Pm-3m Ba3SnO(110) on Pnma Ca2Si(100) by ML-r²SCAN+rVV10 with HSE06 band edges (remark: this method failed a lab check) => p-type Schottky barrier 0.37 eV